ML estimates for known or invented materials (not calculations)

Crystal & Space group & Theory & B_0 [GPa] \\
\hline
NiPt3Ge2 & Ibam & ML-r2SCAN & 185 \\